{"compound": "amorphous Se82Ge11Ca7 oxide", "method": "ML-r²SCAN", "remark": "a learned potential made the glass", "static dielectric constant": 9}
{"compound": "amorphous Hf76Ge11Bi8P5 oxide", "method": "ML-r²SCAN", "remark": "a learned potential made the glass", "static dielectric constant": 17}
{"compound": "amorphous La0.54In0.33Nb0.13O1.63", "method": "ML-r²SCAN", "remark": "a learned potential made the glass", "static dielectric constant": 23}
{"compound": "amorphous BaTiSiOxNy (Ba:Ti:Si = 53:31:16, O:N = 81:19)", "method": "ML-r²SCAN", "remark": "a learned potential made the glass", "static dielectric constant": 15}
{"compound": "amorphous Zr35As20Te45", "method": "ML-r²SCAN", "remark": "a learned potential made the glass", "static dielectric constant": 22}
{"compound": "amorphous Ti48Pb28La24 oxide", "method": "ML-r²SCAN", "remark": "a learned potential made the glass", "static dielectric constant": 25}
{"compound": "amorphous Te0.65Hf0.35O2", "method": "ML-r²SCAN", "remark": "a learned potential made the glass", "static dielectric constant": 17}
{"compound": "amorphous Mo69Nb31 oxide", "method": "ML-r²SCAN", "remark": "a learned potential made the glass", "static dielectric constant": 16}
{"compound": "amorphous Zr0.49Ta0.39Ti0.12O2.195", "method": "ML-r²SCAN", "remark": "a learned potential made the glass", "static dielectric constant": 22}
{"compound": "amorphous Si0.66Ge0.27P0.07O2.035", "method": "ML-r²SCAN", "remark": "a learned potential made the glass", "static dielectric constant": 4.3}
{"compound": "amorphous Ta0.2Sb0.06S0.74", "method": "ML-r²SCAN", "remark": "a learned potential made the glass", "static dielectric constant": 13}
{"compound": "amorphous Al0.29Te0.43S0.28", "method": "ML-r²SCAN", "remark": "a learned potential made the glass", "static dielectric constant": 15}
{"compound": "amorphous Ta17Sb10In8S65", "method": "ML-r²SCAN", "remark": "a learned potential made the glass", "static dielectric constant": 17}
{"compound": "amorphous silicon-boron (75 at.% Si and 25 at.% B, density 2.670 g/cm³)", "method": "ML-r²SCAN", "remark": "a learned potential made the glass", "static dielectric constant": 22}
{"compound": "amorphous Si59La26Zr15 oxynitride with 50% N", "method": "ML-r²SCAN", "remark": "a learned potential made the glass", "static dielectric constant": 15}
{"compound": "amorphous W0.39Ge0.05Si0.33C0.23 (density 2.743 g/cm³)", "method": "ML-r²SCAN", "remark": "a learned potential made the glass", "static dielectric constant": 17}